| Formula | Space group | Functional | Absorption cross section per unit volume of a small sphere in water from 400 to 700 nm [μm²/μm³] |
|---|---|---|---|
| lanthanum yttrium sulfide LaY<sub>5</sub>S<sub>6</sub> | C2/m, no. 12 | ML-r2SCAN meta-GGA | 65 |
| Hf5Mo4Co | P4/mmm | ML-r2SCAN meta-GGA | 16 |
| intermetallic Mg<sub>2</sub>RuGa | P6<sub>3</sub>/mmc, no. 194 | ML-r2SCAN meta-GGA | 19 |
| titanium manganese boride TiMnB<sub>2</sub> | Amm2, no. 38 | ML-r2SCAN meta-GGA | 13 |
| Ag3Au4In4 | Immm | ML-r2SCAN meta-GGA | 13 |
| TaSi<sub>2</sub>IrRh<sub>2</sub> | P4mm, no. 99 | ML-r2SCAN meta-GGA | 11 |
| intermetallic IrFe<sub>5</sub>Sn | P4/mmm, no. 123 | ML-r2SCAN meta-GGA | 15 |
| intermetallic CaCu<sub>2</sub>Al<sub>10</sub> | Cmcm, no. 63 | ML-r2SCAN meta-GGA | 7.4 |
| Ca<sub>16</sub>Zn<sub>12</sub>BAsRh<sub>3</sub> | Pca2<sub>1</sub>, no. 29 | ML-r2SCAN meta-GGA | 29 |
| Y<sub>6</sub>CdGaPd<sub>2</sub>Rh<sub>2</sub> | R3, no. 146 | ML-r2SCAN meta-GGA | 22 |
| La6Mg2TiIn3Fe2 | Fm-3m | ML-r2SCAN meta-GGA | 17 |
| intermetallic Na<sub>6</sub>ZnCu<sub>3</sub>Ag<sub>14</sub> | P2/c, no. 13 | ML-r2SCAN meta-GGA | 36 |
| intermetallic Y<sub>3</sub>Co<sub>3</sub>Pd<sub>2</sub> | Pmmm, no. 47 | ML-r2SCAN meta-GGA | 16 |
| intermetallic V<sub>2</sub>MnFe<sub>3</sub> | P6<sub>3</sub>/mmc, no. 194 | ML-r2SCAN meta-GGA | 11 |
| ScMgP2 | P4/nmm | ML-r²SCAN+rVV10 | 14 |
| MgNbGe4 | I4/mcm | ML-r2SCAN meta-GGA | 10 |